Surrogate-model predictions

According to ML-predicted HSE06, a nearest-neighbor pair of a Cu_i interstitial and As in place of one Si atom in α-quartz SiO2 (P3221) has a binding energy of the pair in charge state +1 of 0.97 eV.
According to ML-predicted HSE06, N on O's site next to W on Sn's site in α-SnO (P4/nmm) has a binding energy (attraction positive) for N_O(-1) + W_Sn(+2) → N_O–W_Sn(+1) of 0.83 eV.
According to ML-predicted HSE06, the nearest-neighbour pair of Br substituting for O and Ta on the Hf sublattice in monoclinic HfO2 has a binding energy of the +2 complex of -0.17 eV.
At the surrogate HSE06 level, the Hf_In-Li_In pair in zinc-blende InP shows a binding energy (positive if they attract) (Hf_In(+1) + Li_In(-1) → Hf_In–Li_In(0)) of 0.4 eV.
At the ML-predicted HSE06 level, the nearest-neighbour configuration of a vacancy on the As sublattice and the Nb-on-B substitution in zinc-blende BAs shows a neutral-state association energy of 3.1 eV.
According to surrogate HSE06, the N_i defect in the first coordination shell of Be at an interstitial site in bulk 2H-WS2 has a binding energy for Be_i(+1) + N_i(0) → Be_i–N_i(+1) of 2.12 eV.
At the ML-estimated HSE06 level, the 1NN complex of the Li_i defect with a single N vacancy in β-Si3N4 shows a binding energy for v_N(-2) + Li_i(+1) → v_N–Li_i(-1) of 3.2 eV.
According to surrogate HSE06, the La_Al substitutional defect with a single Al vacancy as its nearest neighbour in wurtzite AlN (P63mc) has a binding energy (attraction positive) for La_Al(0) + v_Al(0) → La_Al–v_Al(0) of 1.04 eV.
At the estimated HSE06 level, Ga substituting for La in the first coordination shell of Zr at a site normally held by La in A-La2O3 shows a binding energy (positive if they attract) (Ga_La(0) + Zr_La(+1) → Ga_La–Zr_La(+1)) of 0.35 eV.
According to surrogate HSE06, interstitial Na next to a vacancy left by a missing N atom in c-BN has a pair binding energy for a Fermi level at the conduction band's bottom of 3.9 eV.
At the ML-estimated HSE06 level, the first-neighbour pair formed by a single Zn atom replacing Si and the Mn_i defect in silicon shows a binding energy of the complex formed via Zn_Si(-2) + Mn_i(+1) → Zn_Si–Mn_i(-1) of 1.5 eV.
At the ML-predicted HSE06 level, a nearest-neighbor pair of an extra, interstitial Na atom and a Li interstitial in 3C-SiC shows a neutral binding energy of -0.28 eV.
According to estimated HSE06, the nearest-neighbour pair of Cr at an interstitial site and the Sn-on-Ga substitution in zinc-blende GaSb has a binding energy (Fermi level at the valence band's top) of -0.22 eV.
According to ML-predicted HSE06, Sc on Al's site next to interstitial H in θ-Al2O3 has a binding energy at E_F = the conduction band's bottom of 0.43 eV.
According to ML-predicted HSE06, Sn substituting for In and Zr occupying one Ga site side by side in InGaZnO4 (P2/m) (an ordered alloy) has a pair binding energy at total charge +2 of -0.23 eV.
At the surrogate HSE06 level, Mg on Zn's site next to interstitial C in zinc-blende ZnTe shows a binding energy (positive if they attract) (Mg_Zn(0) + C_i(+1) → Mg_Zn–C_i(+1)) of 0.31 eV.